| Formula | Space group | System | Theory | Remark | (0/+1) charge transition level below the CBM [eV] |
|---|---|---|---|---|---|
| RbZr3NbCu2S10 | Ama2 | Fe on Cu's site | ML-r2SCAN with HSE06 band edges | further charges may be stable | 0.54 |
| Li₃Rb₂S₄Tl₃ | P-1 | point defect Sr_Rb | ML-HSE06 | further charges may be stable | 0.05 |
| Sb₄Y₃Zn₃ | I-43d | point defect Znᵢ | ML-r2SCAN with HSE06 band edges | further charges may be stable | 0.10 |
| Sc₂O₃ (scandium sesquioxide) | Ia-3 | point defect Cl_O | ML-r2SCAN with HSE06 band edges | further charges may be stable | 0.71 |
| γ-Ba₄O₉Ta₂ | P6₃/m | point defect W_Ta | ML-r2SCAN with HSE06 band edges | further charges may be stable | 1.55 |
| AgGaS₄Si | I-4 | point defect As_S | ML-HSE06 | further charges may be stable | 3.01 |
| Be₂C (diberyllium carbide) | Fm-3m | point defect P_C | ML-r2SCAN with HSE06 band edges | further charges may be stable | 0.00 |
| AgGaP₂Se₆ | P-31c | point defect I_Se | ML-r2SCAN+rVV10 with HSE06 band edges | further charges may be stable | 0.42 |
| ordered Sn₀.₁₂₅Ge₀.₅Si₀.₃₇₅ | I-42m | point defect O_Ge | ML-HSE06 | further charges may be stable | 0.90 |
| NaCa2Si3O8(OH) | P-1 | Al on Si's site | ML-HSE06 | further charges may be stable | 6.70 |
| MgHgSn2As4 | I-4 | La on Hg's site | ML-r2SCAN+rVV10 with HSE06 band edges | further charges may be stable | 0.00 |
| Ag₂CdS₄Si | I-42m | point defect S_Cd | ML-r2SCAN+rVV10 with HSE06 band edges | further charges may be stable | 1.80 |
| PH4CsBr2 | Pnma | interstitial Cs | ML-r2SCAN with HSE06 band edges | further charges may be stable | 0.53 |
| CuO₄VZr | Cmcm | point defect Hᵢ | ML-r2SCAN with HSE06 band edges | further charges may be stable | 1.17 |
| Cu2ZnSiTe3S | Cm | Cr on Zn's site | ML-r2SCAN with HSE06 band edges | further charges may be stable | 1.19 |
| yttrium selenide (Y2Se3) | Fddd | Mn at the Y position | ML-r2SCAN+rVV10 with HSE06 band edges | further charges may be stable | 1.75 |
| Cu₂KNbSe₄ | Ama2 | point defect Mg_Cu | ML-r2SCAN+rVV10 with HSE06 band edges | further charges may be stable | 0.72 |
| ZnBe3Se4 | P-43m | Al on Zn's site | ML-HSE06 | further charges may be stable | 0.21 |
| C9H12ClCuN5O6 | P-1 | interstitial O | ML-r2SCAN with HSE06 band edges | further charges may be stable | 3.00 |
| ordered Ge₀.₅Sn₀.₅S₂ | I-4 | point defect F_S | ML-r2SCAN with HSE06 band edges | further charges may be stable | 1.38 |
| Ba₂Sn | Pnma | point defect Snᵢ | ML-HSE06 | further charges may be stable | 0.15 |
| As₈Br₃O₁₅Sc₃ | P-31m | point defect S_Br | ML-HSE06 | further charges may be stable | 3.34 |
| Ga2Al2As2O9 | Pbam | Co on Ga's site | ML-HSE06 | further charges may be stable | 4.56 |
| GaAl4P5 | Imm2 | Zn on Al's site | ML-DD-RSH-CAM | further charges may be stable | 2.27 |
| Hf₄O₁₅Si₂Zn₃ | P-3 | point defect Al_Zn | ML-HSE06 | further charges may be stable | 0.40 |
| SrAu2O4 | I41/a | Cl on O's site | ML-DD-RSH-CAM | further charges may be stable | 1.09 |
| CsBiSe2 | Pbca | Ge on Bi's site | ML-HSE06 | further charges may be stable | 1.23 |
| elpasolite Br₆Cs₂GdNa | - | point defect Gdᵢ | ML-r2SCAN+rVV10 with HSE06 band edges | further charges may be stable | 1.11 |
| B₂Se₆Sr | Cmce | point defect Cl_Se | ML-DD-RSH-CAM | further charges may be stable | 1.99 |
| Mg3ZnO4 | Pmmm | Li on Mg's site | ML-HSE06 | further charges may be stable | 4.88 |
| Ca11Ga14O32 | P2/m | interstitial O | ML-HSE06 | further charges may be stable | 3.68 |
| C28H22N4O2 | P-1 | C vacancy | ML-HSE06 | further charges may be stable | 3.36 |